formula & symmetry & functional & remark & predicted Eg [eV] \\
\hline
Na8HgTe4 & Pnn2 & ML-r2SCAN+rVV10 & - & 1.64 \\
SrY2Se3 & P-3m1 & ML-r2SCAN+rVV10 & - & 0.00 \\
LiTl2Er2W4O16 & P1 & ML-r2SCAN+U & 4f levels left out & 1.41 \\
YTi2Pt2 & I4/mmm & ML-DFT-r2SCAN & - & 0.00 \\